Machine-learning estimates, not calculations

According to surrogate HSE06, one In atom in place of a host Si atom next to P substituting for C in 4H-SiC has a binding energy (positive if they attract) (In_Si(-1) + P_C(+1) → In_Si–P_C(0)) of 0.38 eV.
At the ML-HSE06 level, N on O's site next to Ni on Hf's site in baddeleyite-type HfO2 shows a pair binding energy (N_O(+2) + Ni_Hf(0) → N_O–Ni_Hf(+2)) of 3.19 eV.
At the ML-estimated HSE06 level, S on O's site next to interstitial F in bixbyite In2O3 shows an association energy for S_O(+2) + F_i(-1) → S_O–F_i(+1) of 1.32 eV.
At the ML-predicted HSE06 level, a nearest-neighbor pair of a Cr_i interstitial and interstitial C in ceria (CeO2) (Fm-3m) shows a complex binding energy, C_i(+4) + Cr_i(+3) → C_i–Cr_i(+7) of -1.33 eV.
According to estimated r2SCAN, migration of interstitial iron in TiO2 (P42/mnm) (rutile, charge +1) has a migration barrier of 0.74 eV.
At the surrogate r2SCAN level, Se migration by the interstitial mechanism in GeO2 (P3121) (α-quartz, charge 0) shows a hopping barrier for long-range diffusion of 0.98 eV.
At the ML-estimated r2SCAN level, In migration by the interstitial mechanism in Si3N4 (P63/m) (β-phase, charge +3) shows a migration enthalpy of 0.14 eV.
According to estimated HSE06, a complex of As substituting for Al and substitutional Ti on the Al sublattice in α-Al2O3 (remark: shallow levels aren't counted) has a location of ε(+1/0) above the valence band edge of 4.19 eV.
At the ML-predicted HSE06 level, Se_O–V_O pair with charge 0 in tetragonal SrTiO3 shows a diffusion barrier of 2.29 eV.
According to ML-predicted HSE06, one N atom in place of a host O atom adjacent to an interstitial Cu atom in wurtzite ZnO (P63mc) (remark: shallow levels aren't counted) has a ε(+1/0) measured down from the conduction band edge of 1.14 eV.
According to ML-HSE06, a nearest-neighbor pair of Zr on the Mg site and a Li atom occupying a Mg site in B1 MgO (remark: shallow levels aren't counted) has a 0/-1 thermodynamic level (from VBM) of 5.99 eV.
At the surrogate HSE06 level, silicon in place of one carbon atom beside a B_C substitution in diamond (remark: shallow levels aren't counted) shows a E(0/-1) − E_VBM of 1.66 eV.